Estimates, from a fitted model

# ML-estimated hardness [HV]; ML-estimated linear expansion coefficient [10⁻⁶ K⁻¹]
Mn0.92Co5.08P: 570 11.7
In3O12Sc5: 1030 7.9
Cu1.1Pd0.14Pt0.747S2.96Sb0.97Te0.083: 186 9.5
RuGeO4: 1593 5.6
LaBi2Ge2: 259 14.5
Hf0.01V0.99C: 3057 8.1
Zr3.53Sn0.47: 461 9.0
Li2Zr2S5: 294 15.7
NiSi3Se2: 602 9.6
HfZrTaTiMnC5: 2450 8.0
BaBi: 114 17.4
S0.8V0.2N: 182 27.5
KErPtS4: 257 17.2
Ni5P2: 651 13.0
Cr3Fe: 696 10.3
NdMn2Ni2: 380 11.6
Ag3BP2: 244 16.0
Al2Ga: 234 20.9
TaGaS0.4O3.6: 986 4.9
hexagonal Zr2Al0.12Pb0.88C (No. 194): 412 8.7
Os2Sb: 764 6.8
BaCaGe: 179 16.6
ScGa12: 328 19.3
P63/mmc Mo2CaC: 677 8.1
CdGaS: 183 13.8
Sm3EuBO7: 862 8.5
AgI2AsO4: 231 21.3
Be3Si6Ga2O18: 1318 0.5
Ta0.78V0.22Mn: 1022 8.9
VB12: 3374 6.6
Mn0.77Fe0.23TiO3: 705 7.7
Li3FeCl6: 129 28.2